ML estimates.

Q: What does ML-r²SCAN+rVV10 give for K3LuAs2 (Ibam)?
A: The me* is 0.29 m_e.

Q: What does ML-r²SCAN+rVV10 give for Ge2SiS6 (I212121)?
A: The me* is 0.86 m_e.

Q: What does ML-r²SCAN+rVV10 give for CsSrSbCl6 (P312)?
A: The me* is 1.67 m_e.

Task: estimate the ML-DFT-r2SCAN result for Si5Sn2Ge11 (Cm).
Answer: me* 0.28 m_e

Q: What does ML-DFT-r2SCAN give for Be19SiO2N10 (P42/m)?
A: The me* is 0.52 m_e.

Task: estimate the ML-r²SCAN+U result for CaTi2Mn6O14 (P4332).
Answer: me* 2.24 m_e

Q: What does ML-DFT-r2SCAN give for ScCsSe2 (P-3m1)?
A: The me* is 0.67 m_e.

Task: estimate the ML-r²SCAN+rVV10 result for Pb2H8N4O6Al (P-1).
Answer: me* 1.60 m_e

Task: estimate the ML-r²SCAN+rVV10 result for C9H8N2O2S (P21).
Answer: me* 6.3 m_e

Task: estimate the ML-r²SCAN+rVV10 result for BaAl2Se4 (Pnma).
Answer: me* 0.55 m_e

Task: estimate the ML-r²SCAN+U+rVV10 result for Na2CuBr4 (C2/m).
Answer: me* 13.2 m_e

Task: estimate the ML-r²SCAN+rVV10 result for Ag2ZnSiSeS3 (Cm).
Answer: me* 0.216 m_e

Q: What does ML-r²SCAN+U+rVV10 give for CuWO4 (I-4)?
A: The me* is 11.3 m_e.

Task: estimate the ML-r²SCAN+rVV10 result for Bi2O2(TeO3) (P1).
Answer: me* 0.80 m_e

Task: estimate the ML-DFT-r2SCAN result for NaTl7Pb4F16 (R-3).
Answer: me* 1.12 m_e

Q: What does ML-r²SCAN+rVV10 give for GdBrCl (Pm)?
A: The me* is 5.5 m_e.

Task: estimate the ML-r²SCAN+U result for V3Cu8GeO12 (P1).
Answer: me* 5.3 m_e

Q: What does ML-DFT-r2SCAN give for K2(HCO3)P·H2O (P21/m)?
A: The me* is 0.94 m_e.

Q: What does ML-DFT-r2SCAN give for Ba3AlN3 (Pcca)?
A: The me* is 0.73 m_e.

Task: estimate the ML-r²SCAN+rVV10 result for K2BiCl5 (P21/c).
Answer: me* 1.88 m_e

Q: What does ML-DFT-r2SCAN give for BiSiO4 (P21/c)?
A: The me* is 1.61 m_e.

Q: What does ML-DFT-r2SCAN give for CaCu2O3 (Cmmm)?
A: The me* is 2.54 m_e.

Task: estimate the ML-r²SCAN+U result for Ca2La8Sc5Ti5O30 (P-1).
Answer: me* 2.45 m_e

Q: What does ML-DFT-r2SCAN give for HfV2Ni4Bi4 (I-42m)?
A: The me* is 1.13 m_e.